In0.5625Al0.4375As/In0.375Al0.625As heterostructure (substrate: GaP0.25Sb0.75(110)) by ML-HSE06+SOC (remark: this method failed a lab check) → conduction band discontinuity ΔEc (positive if higher in In0.375Al0.625As) 0.2 eV
Ba4LaS5 in #87 by ML-r2SCAN+rVV10 → plasma frequency 2.5 eV
In2Te5 in #9 by ML-HSE06 → ε∞ 11
CeO2(111)–Cr(110) interface by ML-r2SCAN+rVV10 (remark: this method failed a lab check) → separation work 2.6 J m⁻²
Er2IrLa3 in P6/mmm, (30-31) surface by ML-r2SCAN → surface energy 0.8 J m⁻²
Cd2Ga6Sb14S11 in #65, sulfur vacancy (V_S) diffusion, path: the easiest by ML-r2SCAN on a learned potential's paths → Em 1.3 eV
Na3SrZnCl7 in Pnma by ML-r2SCAN → bulk modulus B0 24 GPa
TiTa4V4 in #139, (301) surface by ML-r2SCAN → surface energy 2.4 J m⁻²
Ge10S45Sb20Se25 glass by ML-r2SCAN with HSE06's shift (remark: a learned potential made the glass; this method failed a lab check) → predicted Tauc gap 1.8 eV
La0.49Hf0.28Y0.23O1.64 glass by ML-r2SCAN+rVV10 (remark: a learned potential made the glass) → formation energy relative to the pure elements -3.8 eV atom⁻¹
GaP0.25Sb0.75/AlAs0.1875Sb0.8125 heterostructure (substrate: InP(001)) by ML-HSE06+SOC (remark: this method failed a lab check) → conduction band discontinuity ΔEc (positive if higher in AlAs0.1875Sb0.8125) 0.1 eV
Ibam Ba2ZnBi2(010) grown on Pnma SnSe(100) by ML-r2SCAN+rVV10 with HSE06 band edges → valence band discontinuity ΔEv (positive if higher in Ba2ZnBi2) 1.0 eV